- junction between In0.5Al0.5As and In0.375Al0.625As0.8125P0.1875, pseudomorphic on In0.875Ga0.125As(001): ML-HSE06+SOC (remark: this method failed a lab check) electron barrier from the first layer into the second 0.25 eV
- AlN/In0.375Al0.625N on AlN(0001): ML-HSE06+SOC (remark: this method failed a lab check) electron barrier from the first layer into the second -1.58 eV
- junction between Al0.625Ga0.375Sb and In0.5625Ga0.4375Sb, pseudomorphic on Al0.75Ga0.25Sb(001): ML-HSE06+SOC (remark: this method failed a lab check) electron barrier from the first layer into the second -0.63 eV
- junction between Al0.875Ga0.125N and Mg0.125Cd0.0625Zn0.8125O, pseudomorphic on Al0.35In0.65N(0001): ML-HSE06+SOC (remark: this method failed a lab check) electron barrier from the first layer into the second -1.15 eV
- Al0.1875Ga0.8125As0.4375Sb0.5625/In0.625Al0.375As on GaP(001): ML-HSE06+SOC (remark: this method failed a lab check) electron barrier from the first layer into the second -0.23 eV
- Si0.03125Ge0.875Sn0.09375/Ge on Si0.5Ge0.5(001): ML-HSE06+SOC (remark: this method failed a lab check) electron barrier from the first layer into the second 0.08 eV
- AlAs0.5Sb0.5/In0.5625Al0.4375Sb on InAs(001): ML-HSE06+SOC (remark: this method failed a lab check) electron barrier from the first layer into the second 0.21 eV
- junction between In0.8125Ga0.1875As0.875Sb0.125 and In0.1875Al0.8125As0.25Sb0.75, pseudomorphic on GaSb(110): ML-HSE06+SOC (remark: this method failed a lab check) electron barrier from the first layer into the second 1.40 eV
- junction between In0.0625Al0.375Ga0.5625N and In0.3125Al0.6875N, pseudomorphic on ZnO(10−10): ML-HSE06+SOC (remark: this method failed a lab check) electron barrier from the first layer into the second -0.34 eV
- In0.25Ga0.75As0.25P0.75/Al0.9375Ga0.0625As0.9375Sb0.0625 on Al0.3125Ga0.6875P(001): ML-HSE06+SOC (remark: this method failed a lab check) electron barrier from the first layer into the second -0.46 eV
- junction between In0.75Ga0.25As and AlAs, pseudomorphic on GaAs(001): ML-HSE06+SOC (remark: this method failed a lab check) electron barrier from the first layer into the second 0.68 eV
- junction between In0.0625Al0.5625Ga0.375As0.9375P0.0625 and Hg0.5625Zn0.4375Se, pseudomorphic on InP(001): ML-HSE06+SOC (remark: this method failed a lab check) electron barrier from the first layer into the second -1.16 eV
- junction between In0.1875Al0.1875Ga0.625Sb and InP0.625Sb0.375, pseudomorphic on InP(001): ML-HSE06+SOC (remark: this method failed a lab check) electron barrier from the first layer into the second -0.56 eV
- junction between Si0.78125Ge0.21875 and Si0.65625Ge0.34375, pseudomorphic on GaSb(001): ML-HSE06+SOC (remark: this method failed a lab check) electron barrier from the first layer into the second 0.08 eV
- junction between Si0.125Ge0.875 and Si0.9375Sn0.0625, pseudomorphic on Si0.25Ge0.75(001): ML-HSE06+SOC (remark: this method failed a lab check) electron barrier from the first layer into the second -0.62 eV
- Mg0.1875Cd0.8125Se/Si0.03125Ge0.96875 on Ge(001): ML-HSE06+SOC (remark: this method failed a lab check) electron barrier from the first layer into the second 0.34 eV